Surrogate-model predictions

Q: What does ML-predicted r²SCAN+rVV10 give for cubic CoSi2(111) on a hexagonal Na3P(10-10) substrate (remark: this method failed a lab check: work of separation)?
A: The work of separation W_sep is 1.13 J m⁻².

Task: estimate the ML-predicted r²SCAN+rVV10 result for cubic Ta(110) on a trigonal Pr2O2S(01-11) substrate (remark: this method failed a lab check: work of separation).
Answer: work of separation W_sep 1.76 J m⁻²

Q: What does ML-predicted r²SCAN+rVV10 give for cubic YMg(100) on a monoclinic Pd7Se2(10-1) substrate?
A: The work of separation W_sep is 4.35 J m⁻².

Task: estimate the ML-predicted r²SCAN+rVV10 result for orthorhombic Al4CO4(110) on an orthorhombic SrCaSi(100) substrate.
Answer: work of separation W_sep 1.68 J m⁻²